Surrogate-model predictions

| formula | functional | remark | work of separation [J/m²] |
|---|---|---|---|
| Ru5Si3(110)/LiPd(10-10) stack | surrogate r2SCAN+rVV10 | - | 3.74 |
| Dy(10-11)/Mo(110) stack | surrogate r2SCAN+rVV10 | - | 3.44 |
| NdS2(100)/CuGaSe2(110) stack | surrogate r2SCAN+rVV10 | - | 0.7 |
| CuAl2(211)/Cu3TaSe4(110) stack | surrogate r2SCAN+rVV10 | this method failed a lab check: work of separation | 0.98 |
| Mg(0001)/Pr2O2Te(103) stack | surrogate r2SCAN+rVV10 | this method failed a lab check: work of separation | 0.79 |
| Pt(100)/Ta5B6(111) stack | surrogate r2SCAN+rVV10 | - | 5.08 |
| tetragonal zirconia-type HfO2(001)–Ba(110) interface | surrogate r2SCAN+rVV10 | this method failed a lab check: a work of adhesion's change between two substrates | 1.27 |
| Fm-3m Ir2P(111) on C2/m CoGe(001) | surrogate r2SCAN+rVV10 | - | 3.86 |
| WSi2(001)/Ca3PN(100) stack | surrogate r2SCAN+rVV10 | this method failed a lab check: work of separation | 2.3 |
| La(111) on VB(111) (CrB structure) | surrogate r2SCAN+rVV10 | this method has passed no lab check, and failed one on pairs that react | 3.01 |
| tetragonal zirconia-type ZrO2(101)–Ga(010) interface | surrogate r2SCAN+rVV10 | this method failed a lab check: a work of adhesion's change between two substrates | 0.63 |
| ScPt(110)/SrSn(010) stack | surrogate r2SCAN+rVV10 | - | 1.44 |
| Nb3Se4(10-10)/Al(100) stack | surrogate r2SCAN+rVV10 | - | 1.45 |
| RuAl(110)/GeSe(100) stack | surrogate r2SCAN+rVV10 | this method failed a lab check: work of separation | 1.77 |
| Na(110)/ZrMo2(110) stack | surrogate r2SCAN+rVV10 | - | 1.29 |
| Pm-3m BaNbO3(110) on Pm-3m Ca3PN(110) | surrogate r2SCAN+rVV10 | this method failed a lab check: work of separation | 0.71 |